Formula & Space group & Case & Method & Remark & E(0/-1) - E$_{VBM}$ [eV] \\
\hline
stannous selenide (SnSe) & Pnma, #62 & Fe-on-Sn substitution & ML-r2SCAN+rVV10 with HSE06 band edges & further charges may be stable & 0.9 \\
CuGdSrTe$_2$Se & Cmcm, #63 & Mo-on-Sr substitution & ML-r2SCAN with HSE06 band edges & further charges may be stable & 1.1 \\
Ge2SiS4 & P21/c & F on S's site & ML-HSE06 hybrid DFT & further charges may be stable & 2.1 \\
LiBO2 & I-42d & Ta on B's site & ML-r2SCAN with HSE06 band edges & further charges may be stable & 7.7 \\
BeCd2SeO2 & Cmc21 & Li on Be's site & ML-r2SCAN+rVV10 with HSE06 band edges & further charges may be stable & 0.5 \\
SnAg$_2$GeS$_4$ & Pmn2$_1$, #31 & B-on-Sn substitution & ML-r2SCAN with HSE06 band edges & further charges may be stable & 1.0 \\
CuLiO & I4/mmm, #139 & Cl-on-O substitution & ML-r2SCAN with HSE06 band edges & further charges may be stable & 1.8 \\
C$_6$H$_{12}$CoN$_8$O$_8$ & P-1, #2 & Cu-on-H substitution & ML-HSE06 hybrid DFT & further charges may be stable & 2.6 \\
InZnAgSe$_3$ & Cm, #8 & Ag on the Zn site & ML-r2SCAN+rVV10 with HSE06 band edges & further charges may be stable & 0.1 \\
Mg4GeN4 & P-1 & Li on Mg's site & ML-HSE06 hybrid DFT & further charges may be stable & 0.7 \\
ZnSeP$_{14}$ & Pnma, #62 & Al-on-P substitution & ML-r2SCAN with HSE06 band edges & further charges may be stable & 1.1 \\
HgCdO2 & R-3m & Li on Cd's site & ML-r2SCAN with HSE06 band edges & further charges may be stable & 0.3 \\
titanium cobalt antimonide (TiCoSb) & F-43m, #216 & O-on-Sb substitution & ML-r2SCAN with HSE06 band edges & further charges may be stable & 0.8 \\
Mg$_4$CaTe$_5$ & P6$_3$/mmc, #194 & Pd-on-Mg substitution & ML-r2SCAN+rVV10 with HSE06 band edges & further charges may be stable & 0.9 \\
Ag2Al2TeSe3 & P-43m & Sc on Al's site & ML-r2SCAN+rVV10 with HSE06 band edges & further charges may be stable & 2.2 \\
Ag$_2$GeS$_3$ & Cmc2$_1$, #36 & Cr-on-Ge substitution & ML-r2SCAN with HSE06 band edges & further charges may be stable & 1.2 \\